Learned estimates of DFT results for possibly hypothetical materials (not calculations):

[ML-r²SCAN] Y₂ZrMn₃ZnCu₅ [P1̄]: bulk modulus B_0 = 93 GPa
[ML-r²SCAN] Ce₂Al₁₂Si₃W₂C [Pm]: bulk modulus B_0 = 113 GPa